Machine-learning estimates for materials that may not exist (not calculations)

At the ML-HSE level, NbS₄I [C2/c] shows an estimated band gap of 0.52 eV.
At the ML model of a dielectric-dependent hybrid + spin-orbit coupling level, KNbO3/La0.5Y0.5ScO3 on SrSn0.5Ti0.5O3(001) (remark: this method failed a lab check) shows an electron barrier from the first layer into the second of 3.32 eV.
According to ML-r²SCAN, Ti₃TaCo₄ [Pm-3m] has a mean linear thermal expansion at 300 K of 7.2 ppm/K.
At the ML-r²SCAN level, the (100) surface of ScTaFeRu [F-43m] shows a work function of 3.50 eV.
At the ML-r²SCAN level, NaCaLu31O46 [P1] shows a shear modulus of 71 GPa.
At the ML-HSE level, AgInSnS₄ [Imma] shows an estimated band gap of 1.35 eV.
At the ML-r²SCAN level, a-SiO₂ with an Ir₃Mg metal gate (remark: a learned potential made the glass) shows a unrelaxed work of separation of 1.31 J/m².
According to ML-r²SCAN+U, Rb₂CeFeO₄ [P2/m] has a hole mass of 8.5 m_e.
According to ML-r²SCAN, Pd₆Cu₂S [Fm-3m] has a plasma frequency of 2.74 eV.
At the ML-r²SCAN+rVV10 level, the fcc Ag (100)/tetragonal La₂Pd₂O₅ (100) interface (remark: this method failed a lab check) shows a work of separation of 0.99 J/m².
According to ML-r²SCAN+D3, amorphous As36Ga13Ge10Se41 (remark: a learned potential made the glass) has a formation energy of -0.17 eV/atom.
At the ML-r²SCAN level, Ca₂RhIrSn₄ [Amm2] shows a plasma frequency of 4.24 eV.
At the ML-HSE06 + spin-orbit coupling level, a GaAs/Hg₀.₅Zn₀.₃₇₅Mg₀.₁₂₅S heterostructure on a (001) AlAs₀.₅₆₂₅P₀.₄₃₇₅ substrate (remark: this method failed a lab check) shows an electron barrier from the first layer into the second of -0.82 eV.
At the ML-r²SCAN level, Nb₂P₄O₁₅ [P2₁] shows a bulk modulus of 46.8 GPa.
At the ML-r²SCAN level, melt-quenched amorphous La-doped SiO₂ (14 cation % La) (remark: a learned potential made the glass) shows a formation energy of -3.03 eV/atom.
At the ML-r²SCAN level, Ni₂Ir₆Au [C2/m] shows a plasma frequency of 4.12 eV.
At the ML-r²SCAN level, BaCd₃P₃ [Pm-3n] shows a bulk modulus of 54 GPa.
According to ML-r²SCAN+rVV10, the cubic LaZn (110)/trigonal ZrS₂ (0001) interface (remark: this method failed a lab check) has a work of separation of 1.69 J/m².
At the ML-r²SCAN level, the (10-1) surface of Zn2As2O7 [C2/m] (from the bulk band edges) shows an ionization potential of 8.13 eV.
According to ML-HSE, CdPSe2S [C2/m] has an estimated band gap of 2.31 eV.
At the ML-r²SCAN+rVV10 with HSE06 band edges level, F_Se in ordered SiSe₀.₅S₁.₅ [Cm] (Δμ at the growth limit of lowest defect ΔHf) (remark: further charges may be stable) shows a formation energy with Fermi level in mid gap of 1.84 eV.
According to ML-r²SCAN with HSE06's shift, amorphous Si73Cu27 oxynitride with 25% N (remark: a learned potential made the glass; this method failed a lab check) has an estimated Tauc gap of 4.18 eV.
According to ML-r²SCAN+rVV10, La₃HfZr₂Ga₂Se₁₃ [P6₃mc] (remark: without LO-TO splitting) has a top optical phonon of 277 cm⁻¹.
According to ML-r²SCAN+rVV10, C17H15BrO3S [P-1] has a hole mass of 9.8 m_e.